Estimates, from a fitted model

For each compound: ML-estimated band gap [electronvolts]; ML-estimated linear coefficient of thermal expansion [×10⁻⁶ K⁻¹]; ML-estimated point of fusion [kelvin]; ML-estimated characteristic Debye temperature [kelvin]; ML-estimated tensile modulus [GPa]
Ag1 Ga1 S4 Sn1: 2.4 8.2 1100 230 47.9
K0.9Cs0.1LuS2 [R-3m]: 4.0 15.2 1900 278 76
Ga1 In1 Se3: 2.1 9.8 1100 203 46.4
SnTe0.8O0.2: 0.34 18.1 880 182 48.1
Cs3DyF6: 9.1 26.1 1200 181 29.4
TlBi0.4Pr0.6SeS: 1.0 15.8 1200 181 56
Pd1 Rb2 S2: 1.8 24.6 1100 216 44.8
Gd1 K1 Se2 [R-3m]: 3.1 16.5 1700 226 56